Learned estimates of DFT results for real and hypothetical materials (not first-principles results):

Sr4PF5 (Immm)
functional: ML-HSE
electronic dielectric constant: 3.24

interface of BaZrO3 with LaInO3, strained to PbSnO3 (001)
functional: an ML model of a dielectric-dependent hybrid + SOC
remark: this method failed a lab check
conduction band discontinuity ΔE_c (positive if higher in LaInO3): 0.11 eV

Ga0.86Sc0.14O1.39N0.07 glass
functional: ML-r²SCAN
remark: a learned potential made the glass
formation energy per atom: -2.33 eV atom⁻¹

NaIr7(110) (Fm-3m)
functional: ML-r²SCAN
surface energy per unit area: 2.19 J/m2